Wherever a method is named below, the value is a machine-learned estimate of what it would give, not a calculation or measurement. Some random noise has been added.

In this work, the total binding energy for the vacancy-centred ZnBe3V cluster in diamond cubic Si (remark: all defects neutral) at the estimated HSE06 level is about 6.22 eV.
The estimated HSE06 result for the cluster binding energy (isolated neutral vacancy and dopants minus the neutral cluster) of a dopant-vacancy complex of composition In4V in diamond-cubic Ge (Fd-3m) is about 4.4 eV.
The binding energy of the complex for neutral pair from neutral constituents (isolated defects minus complex) for the Si-Fe pair (Si(Ga)–Fe(i)) in beta-gallia (C2/m, No. 12), according to estimated HSE06, is -0.4 eV.
The value we adopt for the estimated r2SCAN interfacial dopant segregation energy of an interstitial manganese atom located at the Si(001)/PtGe boundary (remark: an idealized interface) is about -1.0 eV.
Estimated HSE06 binding energy of the complex for neutral defects (positive = bound) for Nb on Ge's site next to interstitial Nb in zinc-blende SiGe (F-43m, an ordered alloy): 1.9 eV.
